None of the values below was calculated or measured; each is a machine-learned estimate of what the named method would yield. Some random noise has been added.

ML-r2SCAN segregation energy per atom (most stable interface position minus a position inside the semiconductor) for the W_i defect at the CoSi (FeSi type)/SiGe(110) interface (remark: an idealized interface): -2.63 eV.
For the Ta(110)/AlN(11-20) (wurtzite structure) interface after the addition of B at 2/3 monolayer coverage (remark: this method failed its lab check), the ML-r2SCAN+rVV10 work of separation after relaxation is 3.23 J/m2.
Entry for Au(001) deposited over 1.9e14 atoms/cm² of H on rutile-type ZnF2(110) (remark: this method failed a lab check: a work of adhesion's change between two substrates): ML-r2SCAN+rVV10 relaxed work of separation (cost per unit area of detaching the film, with the impurity on the more favourable face) = 0.45 J/m2.
Based on ML-HSE06, the binding energy (neutral pair relative to its separate neutral parts, positive if bound) for the C-on-Ge substitution directly beside W on the Ge sublattice in germanium is estimated at 1.33 eV.
For the relaxed separation work (lower of the values for leaving the impurity on the film or on the substrate) of an interface holding 6.6 atoms/nm² of C between Mo(110) and TiO2-ended SrTiO3(001) (cubic perovskite structure) (remark: not checked against measurements), ML-r2SCAN yields about 0.8 J/m².
What does ML-HSE06 give for the pair binding energy (energy of the isolated neutral defects minus that of the neutral pair) of the nearest-neighbour pair of the vanadium-on-Zn substitution and a vacancy left by a missing Te atom in zinc-blende ZnTe? about 0.4 eV.
The ML-r2SCAN dopant segregation energy for Zn substituting for Si at the interface between Gd and SiGe(110) (remark: an idealized interface) is -1.06 eV.
